Surrogate-model predictions

{"formula": "wurtzite AlN", "sg": "P63mc", "case": "B_Al-Re_Al complex", "xc": "ML-estimated HSE06", "fixed-charge binding energy (q = -1) [eV]": 0.39}
{"formula": "wurtzite GaN", "case": "complex of C at a Ga site and Y at a Ga site", "xc": "estimated HSE06", "binding energy (positive if they attract) (C_Ga(+2) + Y_Ga(0) → C_Ga–Y_Ga(+2)) [eV]": 0.79}